These calculated values have been blurred a little, so none is exact

Q: What does approximate HSE06 give for Hf on Y's site next to a vacancy of O in cubic Y2O3 in Ia-3?
A: The E<sub>bind</sub> (neutral pair from neutral constituents, positive means attraction) is -0.06 eV.

Task: estimate the approximate HSE06 result for an indium-for-hafnium substitution adjacent to a fluorine-for-oxygen substitution (In<sub>Hf</sub>–F<sub>O</sub>) in baddeleyite-type hafnia.
Answer: E<sub>bind</sub> ((F<sub>O</sub>-In<sub>Hf</sub>)<sup>•</sup> formed from F<sub>O</sub><sup>•</sup> + In<sub>Hf</sub><sup>×</sup>, positive means attraction) 0.09 eV

Task: estimate the approximate HSE06 result for a hydrogen interstitial defect adjacent to a hydrogen interstitial defect (H<sub>i</sub>–H<sub>i</sub>) in BN (boron nitride) in F-43m.
Answer: E<sub>bind</sub> ((H<sub>i</sub>-H<sub>i</sub>)<sup>×</sup> formed from H<sub>i</sub><sup>×</sup> + H<sub>i</sub><sup>×</sup>, positive means attraction) 3.65 eV

Q: What does approximate HSE06 give for a vacancy on the calcium sublattice adjacent to an yttrium-for-calcium substitution (V<sub>Ca</sub>–Y<sub>Ca</sub>) in fluorite calcium fluoride?
A: The E<sub>bind</sub> ((Y<sub>Ca</sub>-V<sub>Ca</sub>)′ formed from Y<sub>Ca</sub><sup>•</sup> + V<sub>Ca</sub>′′, positive means attraction) is 0.99 eV.

Q: What does approximate HSE06 give for Be on B's site next to a vacancy of B in cubic BAs in F-43m?
A: The E<sub>bind</sub> (Fermi level at the valence band maximum, positive means attraction) is 0.47 eV.

Q: What does approximate HSE06 give for a hydrogen interstitial defect adjacent to a vacancy on the oxygen sublattice (H<sub>i</sub>–V<sub>O</sub>) in cubic scandia in Ia-3?
A: The E<sub>bind</sub> ((V<sub>O</sub>-H<sub>i</sub>)<sup>•••</sup> formed from V<sub>O</sub><sup>••</sup> + H<sub>i</sub><sup>•</sup>, positive means attraction) is -0.11 eV.

Q: What does approximate HSE06 give for antimony at a substitutional site adjacent to boron at a substitutional site (Sb<sub>Ge</sub>–B<sub>Ge</sub>) in germanium-I?
A: The E<sub>bind</sub> ((B<sub>Ge</sub>-Sb<sub>Ge</sub>)<sup>×</sup> formed from B<sub>Ge</sub>′ + Sb<sub>Ge</sub><sup>•</sup>, positive means attraction) is 0.91 eV.

Q: What does approximate HSE06 give for Be on Ga's site next to In on Ga's site in β-Ga2O3 in C2/m?
A: The E<sub>bind</sub> ((Be<sub>Ga</sub>-In<sub>Ga</sub>)′ formed from Be<sub>Ga</sub>′ + In<sub>Ga</sub><sup>×</sup>, positive means attraction) is 0.07 eV.

Task: estimate the approximate HSE06 result for Si on Al's site next to a vacancy of O in alpha-Al2O3 in R-3c (remark: Si_Al–v_O can rearrange into a lower defect).
Answer: E<sub>bind</sub> (neutral pair from neutral constituents, positive means attraction) 1.53 eV

Q: What does approximate HSE06 give for a boron-vacancy complex (V<sub>Si</sub>–B<sub>Si</sub>) in diamond cubic silicon?
A: The E<sub>bind</sub> ((B<sub>Si</sub>-V<sub>Si</sub>)<sup>•</sup> formed from B<sub>Si</sub>′ + V<sub>Si</sub><sup>••</sup>, positive means attraction) is 0.63 eV.

Q: What does approximate HSE06 give for a vacancy on the zirconium sublattice adjacent to a tungsten-for-hafnium substitution (V<sub>Zr</sub>–W<sub>Hf</sub>) in ordered Hf<sub>0.5</sub>Zr<sub>0.5</sub>O<sub>2</sub> in Pc (atomically ordered alloy) (remark: v_Zr can rearrange into a lower defect; a level of W_Hf–v_Zr may be missing)?
A: The E<sub>bind</sub> (Fermi level in the middle of the gap, positive means attraction) is 2.05 eV.

Task: estimate the approximate HSE06 result for a boron-for-silicon substitution adjacent to an aluminum-for-silicon substitution (B<sub>Si</sub>–Al<sub>Si</sub>) in β-silicon nitride in P6<sub>3</sub>/m.
Answer: E<sub>bind</sub> ((Al<sub>Si</sub>-B<sub>Si</sub>)<sup>×</sup> formed from Al<sub>Si</sub><sup>×</sup> + B<sub>Si</sub><sup>×</sup>, positive means attraction) 0.9 eV